Crystal; Method; Unrelaxed work of separation [J/m²]
TaC (100)/1L SnS junction; ML-r2SCAN+rVV10; 0.8